Properties predicted by machine learning for materials that may not exist (not calculations).

| formula | symmetry | theory | remark | predicted minimum vertical band gap in the presence of SOC [eV] |
|---|---|---|---|---|
| BaGd2O4 | Fd-3m, no. 227 | ML-HSE06 | - | 4.63 |
| Pb2CdBr6 | P-3, no. 147 | ML-HSE06 | - | 3.41 |
| NdBi2O4I | P4/mmm, no. 123 | ML-r2SCAN | 4f levels left out | 1.55 |
| LiSc2In3Te2Se6 | R3m, no. 160 | ML-r²SCAN+rVV10 | - | 0.51 |
| La2In3AgTe4S4 | P2, no. 3 | ML-r²SCAN+rVV10 | - | 1.34 |
| Ga7Se10 | R32, no. 155 | ML-HSE06 | - | 2.55 |
| K2DyBiS4 | P2/m, no. 10 | ML-r²SCAN+rVV10 | 4f levels left out | 2.08 |
| RbPbScCl6 | P-31c, no. 163 | ML-HSE06 | - | 4.75 |